Surrogate-model predictions

4H-silicon carbide, Ti_{Si}–Cl_{Si} | ML-hybrid DFT (HSE06) | pair binding energy (> 0 is attractive) for (Cl_{Si}–Ti_{Si})²⁺ from Cl_{Si}²⁺ + Ti_{Si}⁰ 0.29 eV